Surrogate-model predictions

- Pm-3m TmIn3(100) on Pnma Ca3SiO(100): ML-r²SCAN+rVV10 (remark: this method failed a lab check: work of separation) work of separation 1.41 J/m²
- Fd-3m ZrMo2(100) on I-42m Cu2CdGeTe4(001): ML-r²SCAN+rVV10 (remark: this method failed a lab check: work of separation) work of separation 3.02 J/m²
- NiSi(111)–Ba(110) interface: ML-r²SCAN+rVV10 (remark: this method has passed no lab check, and failed one on pairs that react) work of separation 2.11 J/m²
- Li(110) on HfO2(001) (baddeleyite structure): ML-r²SCAN+rVV10 (remark: this method failed a lab check: a work of adhesion's change between two substrates) work of separation 1.51 J/m²
- HfB2(0001) covered by Re(10-11): ML-r²SCAN+rVV10 work of separation 6.08 J/m²
- YVO4(100) covered by Tm(10-11): ML-r²SCAN+rVV10 (remark: this method failed a lab check: work of separation) work of separation 2.68 J/m²
- AgScO2(0001) covered by In(101): ML-r²SCAN+rVV10 (remark: this method failed a lab check: work of separation) work of separation 2.31 J/m²
- Y3TaO7(010) covered by ZrTe(10-10): ML-r²SCAN+rVV10 (remark: this method failed a lab check: work of separation) work of separation 0.91 J/m²
- Si(100) covered by VRh3(100): ML-r²SCAN+rVV10 (remark: this method failed a lab check: work of separation) work of separation 5.4 J/m²
- CaTe(100) covered by PaAs2(001): ML-r²SCAN+rVV10 (remark: this method failed a lab check: work of separation) work of separation 0.4 J/m²
- IrGe(001) covered by SrNbO3(010): ML-r²SCAN+rVV10 work of separation 1.86 J/m²
- Pd(111) covered by HfIr3(100): ML-r²SCAN+rVV10 work of separation 5.15 J/m²
- CdSnAs2(100) covered by CdZnTe2(001) [zincblende (100)]: ML-r²SCAN+rVV10 work of separation 0.44 J/m²
- LiCl(110)–Mg(0001) interface: ML-r²SCAN+rVV10 (remark: this method failed a lab check: a work of adhesion's change between two substrates) work of separation 0.3 J/m²
- P-3m1 Ti2O(0001) on I-42d CuGaS2(101): ML-r²SCAN+rVV10 (remark: this method failed a lab check: work of separation) work of separation 3.24 J/m²
- NbGa3(001) covered by Cd(0001): ML-r²SCAN+rVV10 work of separation 1.88 J/m²